# Values estimated by a neural network for materials that may not exist

Formula	Symmetry	Functional	Remark	Result
Ga2Y5	Ibam, No. 72	ML-r2SCAN meta-GGA	-	plasma frequency 1.77 eV
Rh7Nb	Fm-3m, No. 225	ML-r2SCAN meta-GGA	-	estimated band gap 0.00 eV
Sr4As2O(001)/SnSb2Te4(0001) interface	-	ML-r2SCAN+rVV10	this method failed a lab check	W_sep 0.49 J m⁻²
In0.5Ga0.5As0.5P0.5/In0.25Ga0.75As0.75Sb0.25 interface grown on GaAs(001)	-	ML-HSE06 + SOC	this method failed a lab check	barrier height for holes going from In0.5Ga0.5As0.5P0.5 to In0.25Ga0.75As0.75Sb0.25 -0.60 eV
In2Zn3SrSi6	Imma, No. 74	ML-HSE06 hybrid DFT	-	estimated band gap 0.00 eV
MgBa2TeO6	P3m1, No. 156	ML-r2SCAN meta-GGA	without LO-TO splitting	ω_max(Γ) 733 cm-1
Tl2PtCl6(110)/V2C(110) interface	-	ML-r2SCAN+rVV10	this method failed a lab check	W_sep 2.71 J m⁻²
Rb2Zr7Sc3TaZn14Ni21	P6/mmm	ML-r2SCAN meta-GGA	-	plasma frequency 2.67 eV